Provenance: each value below was estimated by a machine-learned model emulating the named method, and none was calculated or measured. Some random noise has been added.

The entry for a single Ca atom replacing Mo and an adsorbed Zr atom side by side in monolayer MoSe2 records the ML-predicted HSE06 defect-pair binding energy (all species neutral, positive for attraction) as 4.4 eV.
The table lists the ML-predicted r2SCAN segregation energy (negative when the best interface site is more stable than a site inside the semiconductor) for the Sn_Si substitutional defect at the buried interface of LaGe-covered Si(111) (remark: an idealized interface) as about -0.6 eV.
With the ML-predicted r2SCAN functional, the interfacial work of separation (both surfaces relaxed, impurity retained by the one that binds it more strongly) for fluorite-type CaF2(111) coated with Os(0001), with Ti at an areal density of 9.0 nm^-2 at the boundary (remark: not checked against measurements) works out to 1.22 J/m².
ML-predicted r2SCAN dopant segregation energy for the Zr_i defect at the interface of Si(110) with an overlayer of Hf2Ga3 (remark: an idealized interface): -3.63 eV.
Our ML-predicted HSE06 estimate of the binding energy (cost of moving the two defects far apart, all species neutral) for substitutional Ba in the first coordination shell of an interstitial C atom in Ge (Fd-3m) is about 1.64 eV.
With ML-predicted HSE06, the binding energy (energy released when two neutral defects form a neutral pair) for a pair of adjacent defects in GeO2 (P3121) comprising the Zn interstitial and the Ge monovacancy is about 6.86 eV.
For a system consisting of Se on a host lattice site paired with the O_i defect at nearest-neighbour distance in silicon, the ML-predicted HSE06 defect binding energy (pair and separate parts all uncharged, positive means bound) is 0.57 eV.
At the ML-predicted r2SCAN+rVV10 level, the relaxed work of adhesion for a layer of Bi(0001) on a substrate of CoSi2(110) (fluorite structure) with 9.2e14 N atoms per square centimetre sandwiched between them (remark: this method has passed no lab check, and failed one on pairs that react) is about 1.0 J/m2.
Next is Ru at an interstitial site adjacent to Au at an interstitial site in SiC (P63mc), where ML-predicted HSE06 puts the neutral complex binding energy at 2.2 eV.
For the Te4V cluster in silicon with the Fe_i defect attached (remark: all defects neutral), the stepwise interstitial binding energy expected from ML-predicted HSE06 is about 0.4 eV.
The ML-predicted r2SCAN result for the dopant segregation energy of Sn on the Si sublattice at an interface site in the Ti2In5/Si(111) stack (remark: an idealized interface) is -0.4 eV.
At the ML-predicted HSE06 level, the neutral-pair binding energy (positive when the pair is more stable than its separate neutral parts) for an interstitial Co atom with the H-on-Si substitution as its nearest neighbour in silicon is 3.49 eV.
Property: complex binding energy (sum of the two neutral formation energies minus that of the neutral pair); system: Re on the Mg sublattice in the first coordination shell of an interstitial Cu atom in MgO; ML-predicted HSE06 value: about 0.92 eV.
